Estimated by a model fitted to DFT

Cd on Al's site next to Si on N's site in wurtzite AlN [P63mc] was studied in ML-HSE06, where its association energy (> 0 is attractive) for (Cd$_{\mathrm{Al}}$–Si$_{\mathrm{N}}$)′′ from Cd$_{\mathrm{Al}}$′ + Si$_{\mathrm{N}}$′ equals -0.35 eV.
Pd$_{\mathrm{Si}}$-Se$_{\mathrm{C}}$ in 4H-SiC was studied in ML-HSE06, where its association energy (> 0 is attractive) for (Pd$_{\mathrm{Si}}$–Se$_{\mathrm{C}}$)$^{•}$ from Pd$_{\mathrm{Si}}$′ + Se$_{\mathrm{C}}^{••}$ equals 1.65 eV.
Within surrogate HSE06, As$_{\mathrm{Zn}}$-O$_{\mathrm{i}}$ in ZnSe is found to have an association energy (> 0 is attractive) for neutral pair from neutral constituents of 0.31 eV.
Ge$_{\mathrm{Si}}$-Cu$_{\mathrm{i}}$ in quartz (SiO$_2$) [P3$_2$21] was studied in surrogate HSE06, where its association energy (> 0 is attractive) for (Ge$_{\mathrm{Si}}$–Cu$_{\mathrm{i}}$)′ from Ge$_{\mathrm{Si}}^{×}$ + Cu$_{\mathrm{i}}$′ equals 1.75 eV.
Li$_{\mathrm{Ga}}$-Fe$_{\mathrm{i}}$ in monoclinic Ga$_2$O$_3$ was studied in estimated HSE06, where its association energy (> 0 is attractive) for (Li$_{\mathrm{Ga}}$–Fe$_{\mathrm{i}}$)′ from Li$_{\mathrm{Ga}}$′′ + Fe$_{\mathrm{i}}^{•}$ equals 1.52 eV.
Within ML-estimated HSE06, Be$_{\mathrm{Al}}$-La$_{\mathrm{Al}}$ in α-Al$_2$O$_3$ is found to have an association energy (> 0 is attractive) for neutral pair from neutral constituents of 0.95 eV.
Within ML-estimated HSE06, C$_{\mathrm{O}}$-Zr$_{\mathrm{Ti}}$ in anatase TiO$_2$ [I4$_1$/amd] is found to have an association energy (> 0 is attractive) for (C$_{\mathrm{O}}$–Zr$_{\mathrm{Ti}}$)$^{•}$ from C$_{\mathrm{O}}^{•}$ + Zr$_{\mathrm{Ti}}^{×}$ of -0.14 eV.
Within ML-predicted HSE06, Al$_{\mathrm{Ga}}$-Cl$_{\mathrm{i}}$ in GaN is found to have an association energy (> 0 is attractive) for (Al$_{\mathrm{Ga}}$–Cl$_{\mathrm{i}}$)′ from Al$_{\mathrm{Ga}}^{×}$ + Cl$_{\mathrm{i}}$′ of 0.33 eV.
Si$_{\mathrm{Zr}}$-Zn$_{\mathrm{Zr}}$ in baddeleyite (ZrO$_2$) was studied in estimated HSE06, where its association energy (> 0 is attractive) for Fermi energy at the conduction band edge equals -0.09 eV.
Within ML-predicted HSE06, Mn$_{\mathrm{Mo}}$-Cu$_{\mathrm{i}}$ in 2H-MoS$_2$ [P6$_3$/mmc] is found to have an association energy (> 0 is attractive) for (Mn$_{\mathrm{Mo}}$–Cu$_{\mathrm{i}}$)$^{•}$ from Mn$_{\mathrm{Mo}}^{×}$ + Cu$_{\mathrm{i}}^{•}$ of 0.2 eV.
Be$_{\mathrm{Hf}}$-N$_{\mathrm{O}}$ in baddeleyite-type HfO$_2$ was studied in estimated HSE06, where its association energy (> 0 is attractive) for (Be$_{\mathrm{Hf}}$–N$_{\mathrm{O}}$)$^{×}$ from Be$_{\mathrm{Hf}}$′′ + N$_{\mathrm{O}}^{••}$ equals 2.54 eV.
Ga$_{\mathrm{Ge}}$-Te$_{\mathrm{Ge}}$ in Ge was studied in ML-estimated HSE06, where its association energy (> 0 is attractive) for Fermi energy at the conduction band edge equals 0.83 eV.
W$_{\mathrm{Hf}}$-V$_{\mathrm{O}}$ in HfZrO$_4$ [Pc] (atomically ordered alloy) was studied in ML-predicted HSE06, where its association energy (> 0 is attractive) for neutral pair from neutral constituents equals 0.77 eV.
A vacancy of Zn next to interstitial C in wurtzite ZnO [P63mc] was studied in ML-estimated HSE06, where its association energy (> 0 is attractive) for (V$_{\mathrm{Zn}}$–C$_{\mathrm{i}}$)$^{••}$ from V$_{\mathrm{Zn}}^{×}$ + C$_{\mathrm{i}}^{••}$ equals 3.76 eV.
Within surrogate HSE06, B$_{\mathrm{Mg}}$-N$_{\mathrm{i}}$ in MgO is found to have an association energy (> 0 is attractive) for neutral pair from neutral constituents of 5.24 eV.
P$_{\mathrm{O}}$-W$_{\mathrm{Cu}}$ in Cu$_2$O [Pn$\bar{3}$m] was studied in surrogate HSE06, where its association energy (> 0 is attractive) for (P$_{\mathrm{O}}$–W$_{\mathrm{Cu}}$)$^{•}$ from P$_{\mathrm{O}}^{×}$ + W$_{\mathrm{Cu}}^{•}$ equals 0.7 eV.
Al$_{\mathrm{B}}$-Co$_{\mathrm{i}}$ in cubic BN was studied in ML-HSE06, where its association energy (> 0 is attractive) for Fermi energy at the conduction band edge equals 0.81 eV.
Within ML-predicted HSE06, Hf$_{\mathrm{Ca}}$-Na$_{\mathrm{Ca}}$ in alpha-CaF$_2$ is found to have an association energy (> 0 is attractive) for (Hf$_{\mathrm{Ca}}$–Na$_{\mathrm{Ca}}$)′ from Hf$_{\mathrm{Ca}}^{×}$ + Na$_{\mathrm{Ca}}$′ of 0.16 eV.
Within ML-HSE06, Ge$_{\mathrm{W}}$-S$_{\mathrm{i}}$ in 2H-WS$_2$ is found to have an association energy (> 0 is attractive) for (Ge$_{\mathrm{W}}$–S$_{\mathrm{i}}$)$^{×}$ from Ge$_{\mathrm{W}}^{×}$ + S$_{\mathrm{i}}^{×}$ of 0.36 eV.
Within ML-HSE06, Al on In's site next to Hf on Ga's site in CuAu-I ordered InGaAs2 [P-4m2] (an ordered alloy) is found to have an association energy (> 0 is attractive) for (Al$_{\mathrm{In}}$–Hf$_{\mathrm{Ga}}$)$^{•}$ from Al$_{\mathrm{In}}^{×}$ + Hf$_{\mathrm{Ga}}^{•}$ of -0.01 eV.
Within surrogate HSE06, Zr$_{\mathrm{La}}$-Ni$_{\mathrm{i}}$ in rhombohedral perovskite LaAlO$_3$ is found to have an association energy (> 0 is attractive) for neutral pair from neutral constituents of 0.68 eV.
As on Ga's site next to Y on Ga's site in zinc-blende GaAs [F-43m] was studied in surrogate HSE06, where its association energy (> 0 is attractive) for (As$_{\mathrm{Ga}}$–Y$_{\mathrm{Ga}}$)$^{×}$ from As$_{\mathrm{Ga}}^{×}$ + Y$_{\mathrm{Ga}}^{×}$ equals 0.2 eV.
Within ML-predicted HSE06, Ag on Si's site next to C on Si's site in diamond cubic Si [Fd-3m] is found to have an association energy (> 0 is attractive) for neutral pair from neutral constituents of 0.77 eV.
Al on In's site next to interstitial Fe in InGaZnO4 [P2/m] (an ordered alloy) was studied in ML-estimated HSE06, where its association energy (> 0 is attractive) for (Al$_{\mathrm{In}}$–Fe$_{\mathrm{i}}$)$^{•}$ from Al$_{\mathrm{In}}^{×}$ + Fe$_{\mathrm{i}}^{•}$ equals 0.33 eV.